1. melt-quenched amorphous Bi-Ta-Ti-O (cation ratio Bi:Ta:Ti = 50:42:8): ML-r2SCAN with HSE06's shift (remark: a learned potential made the glass; this method failed a lab check) predicted optical gap E_opt from Tauc extrapolation 3.91 eV
2. melt-quenched amorphous Hf30.2Si7Al1.5O30.7N30.7: ML-r2SCAN with HSE06's shift (remark: a learned potential made the glass; this method failed a lab check) predicted optical gap E_opt from Tauc extrapolation 3.48 eV
3. amorphous Si60B35Ge5 oxide: ML-r2SCAN with HSE06's shift (remark: a learned potential made the glass; this method failed a lab check) predicted optical gap E_opt from Tauc extrapolation 7.10 eV
4. amorphous H48Mg37Al15 oxide: ML-r2SCAN with HSE06's shift (remark: a learned potential made the glass; this method failed a lab check) predicted optical gap E_opt from Tauc extrapolation 5.28 eV
5. melt-quenched amorphous Ta-doped HfO2 (3 cation % Ta): ML-r2SCAN with HSE06's shift (remark: a learned potential made the glass; this method failed a lab check) predicted optical gap E_opt from Tauc extrapolation 5.32 eV
6. melt-quenched amorphous Sr/Ca-doped La2O3 (10 cation % Sr and 5 cation % Ca): ML-r2SCAN with HSE06's shift (remark: a learned potential made the glass; this method failed a lab check) predicted optical gap E_opt from Tauc extrapolation 4.75 eV
7. melt-quenched amorphous Zr-Al-P-O (cation ratio Zr:Al:P = 68:25:7): ML-r2SCAN with HSE06's shift (remark: a learned potential made the glass; this method failed a lab check) predicted optical gap E_opt from Tauc extrapolation 5.27 eV
8. melt-quenched amorphous Al21.3Y11.8Hf10.5O28.2N28.2: ML-r2SCAN with HSE06's shift (remark: a learned potential made the glass; this method failed a lab check) predicted optical gap E_opt from Tauc extrapolation 3.74 eV
9. amorphous Si40B24Al23Mg13 oxide: ML-r2SCAN with HSE06's shift (remark: a learned potential made the glass; this method failed a lab check) predicted optical gap E_opt from Tauc extrapolation 6.75 eV
10. melt-quenched amorphous Ge-doped CaO (13 cation % Ge): ML-r2SCAN with HSE06's shift (remark: a learned potential made the glass; this method failed a lab check) predicted optical gap E_opt from Tauc extrapolation 4.28 eV
11. melt-quenched amorphous selenium-sulfur (32 at.% Se and 68 at.% S): ML-r2SCAN with HSE06's shift (remark: a learned potential made the glass; this method failed a lab check) predicted optical gap E_opt from Tauc extrapolation 2.07 eV
12. melt-quenched amorphous antimony-tellurium-selenium (18 at.% Sb, 65 at.% Te and 17 at.% Se): ML-r2SCAN with HSE06's shift (remark: a learned potential made the glass; this method failed a lab check) predicted optical gap E_opt from Tauc extrapolation 0.58 eV
13. melt-quenched amorphous AgTe: ML-r2SCAN with HSE06's shift (remark: a learned potential made the glass; this method failed a lab check) predicted optical gap E_opt from Tauc extrapolation 0.89 eV
14. melt-quenched amorphous Si-Y-P-O (cation ratio Si:Y:P = 69:20:11): ML-r2SCAN with HSE06's shift (remark: a learned potential made the glass; this method failed a lab check) predicted optical gap E_opt from Tauc extrapolation 6.79 eV
15. melt-quenched amorphous (P0.53Ta0.47)2O5: ML-r2SCAN with HSE06's shift (remark: a learned potential made the glass; this method failed a lab check) predicted optical gap E_opt from Tauc extrapolation 4.79 eV
16. melt-quenched amorphous lanthanum-silicon-tellurium-selenium (29 at.% La, 19 at.% Si, 28 at.% Te and 24 at.% Se): ML-r2SCAN with HSE06's shift (remark: a learned potential made the glass; this method failed a lab check) predicted optical gap E_opt from Tauc extrapolation 1.87 eV
17. melt-quenched amorphous Zr25.3Ti12.4O36.1N26.2: ML-r2SCAN with HSE06's shift (remark: a learned potential made the glass; this method failed a lab check) predicted optical gap E_opt from Tauc extrapolation 3.07 eV
18. amorphous C80Hf20 oxide: ML-r2SCAN with HSE06's shift (remark: a learned potential made the glass; this method failed a lab check) predicted optical gap E_opt from Tauc extrapolation 5.92 eV
19. melt-quenched amorphous silver-germanium-tellurium (8 at.% Ag, 39 at.% Ge and 53 at.% Te): ML-r2SCAN with HSE06's shift (remark: a learned potential made the glass; this method failed a lab check) predicted optical gap E_opt from Tauc extrapolation 0.29 eV
20. melt-quenched amorphous Zr-doped Al2O3 (15 cation % Zr): ML-r2SCAN with HSE06's shift (remark: a learned potential made the glass; this method failed a lab check) predicted optical gap E_opt from Tauc extrapolation 5.63 eV
21. melt-quenched amorphous Zr/Ti-doped Al2O3 (21 cation % Zr and 3 cation % Ti): ML-r2SCAN with HSE06's shift (remark: a learned potential made the glass; this method failed a lab check) predicted optical gap E_opt from Tauc extrapolation 4.75 eV
22. melt-quenched amorphous (Zr0.84Ge0.1Te0.06)O2: ML-r2SCAN with HSE06's shift (remark: a learned potential made the glass; this method failed a lab check) predicted optical gap E_opt from Tauc extrapolation 4.74 eV
23. amorphous Al52Zn36Si12 oxide: ML-r2SCAN with HSE06's shift (remark: a learned potential made the glass; this method failed a lab check) predicted optical gap E_opt from Tauc extrapolation 4.12 eV
24. melt-quenched amorphous Si-Sr-O (cation ratio Si:Sr = 57:43): ML-r2SCAN with HSE06's shift (remark: a learned potential made the glass; this method failed a lab check) predicted optical gap E_opt from Tauc extrapolation 6.05 eV